- SrPaTaO6 (strontium protactinium tantalum oxide) in P312, #149: ML-r2SCAN meta-GGA shear modulus G 42.4 GPa
- amorphous Al10Sb8Te82: ML-r2SCAN with HSE06's shift (remark: a learned potential made the glass; this method failed a lab check) estimated E_Tauc 0.62 eV
- ordered In0.25Al0.75Sb in I2_12_12_1, #24, temperature: 300: ML-r2SCAN+rVV10 direction-averaged phonon thermal conductivity of the isotopically pure crystal at room temperature from the Boltzmann transport equation with r2SCAN 17.5 W m-1 K-1
- Sr3P4(010) [Fdd2] with a LaMg2(111) [Fd-3m] overlayer: ML-r2SCAN+rVV10 with HSE06 band edges (remark: this method failed a lab check) Schottky barrier height for electrons 0.25 eV
- NaGe2P3 in Cmc21, (310) surface: ML-r2SCAN meta-GGA surface energy 0.55 J/m²
- Sc6TeO12 in R-3, Mg on Sc's site: ML-r2SCAN with HSE06 band edges (remark: further charges may be stable) (0/−) acceptor level above the valence band 1.18 eV
- SbAsO3 in P21/c, S on O's site: ML-r2SCAN+rVV10 with HSE06 band edges (remark: further charges may be stable) (+/0) donor level above the valence band 0.61 eV
- MgGe3BiO9 in R32, #155: ML-r2SCAN meta-GGA (remark: without LO-TO splitting) highest Γ-point phonon frequency 799 1/cm